Machine-learning estimates, not calculations

ML-estimated r2SCAN predicts that Sb migration by the interstitial mechanism in GeO2 in P42/mnm (rutile, charge +3) has a migration barrier of 1.71 eV. ML-predicted r2SCAN predicts that interstitial P in charge state +3 in SiC in F-43m (3C) has a diffusion barrier of 2.9 eV. ML-predicted r2SCAN gives interstitially diffusing Co [+1] in polar orthorhombic HfO2 a rate-limiting migration barrier of 1.97 eV. ML-r2SCAN predicts that the +3 state of the Cl interstitial in Y2O3 (bixbyite) has a hopping barrier for long-range diffusion of 2 eV. ML-r2SCAN gives the Ge interstitial, q = +2 in ZnSe in F-43m (zinc-blende) an activation energy for migration of 0.75 eV. estimated r2SCAN gives the Mo interstitial [+1] in zinc-blende ZnS a diffusion barrier of 0.87 eV. estimated r2SCAN gives mobile interstitial Mg carrying total charge 0 in Si2N2O in Cmc21 (orthorhombic) a migration barrier of 0.85 eV. ML-predicted HSE06 gives interstitial Mn atoms, q = +1 in CdTe in F-43m (zinc-blende) a rate-limiting migration barrier of 0.46 eV. surrogate HSE06 predicts that hydrogen migration by the interstitial mechanism in SnO in P4/nmm (tetragonal, charge -1) has a rate-limiting migration barrier of 0.6 eV. surrogate r2SCAN gives Cr_Si bound to a nearest-neighbour Si vacancy in CoSi2 in Fm-3m (fluorite-type) a migration barrier of 1.87 eV. ML-estimated r2SCAN predicts that Ta substituting Be and migrating via a Be vacancy in the -1 charge state in BeO (wurtzite) has a migration enthalpy of 2.98 eV. ML-estimated r2SCAN predicts that Ti migration by the vacancy mechanism in MgO in Fm-3m (rock-salt, on Mg's site, paired with a vacancy of Mg, charge -1) has a hopping barrier for long-range diffusion of 2.71 eV. surrogate HSE06 gives interstitially diffusing Cu in charge state +1 in HfZrO4 in Pc (ordered ferroelectric) an energy barrier for diffusion (excluding formation) of 1.29 eV. estimated r2SCAN predicts that N in interstitial configuration in charge state -1 in LiTaO3 (rhombohedral) has a migration enthalpy of 1.08 eV. ML-predicted r2SCAN gives the interstitial Bi atom with charge +1 in La2O3 (hexagonal) a long-range migration barrier of 0.74 eV. ML-HSE06 predicts that Zn on the Zr site paired with a Zr vacancy, q = -4 in ZrO2 in P21/c (monoclinic) has an energy barrier for diffusion (excluding formation) of 2.66 eV.